Values estimated by a neural network:

UNaKF6 (0001) surface (P-3), from the bulk band edges by ML-r2SCAN+U -> valence band maximum below the vacuum level 4.41 eV